Properties predicted by machine learning for materials that may not exist:

Crystal, Symmetry, Theory, Incompressibility [GPa]
Ca3MnO4, Pmmm, ML-r²SCAN+U, 127
MgPtCuAl, "F-43m, no. 216", ML-DFT (r2SCAN), 139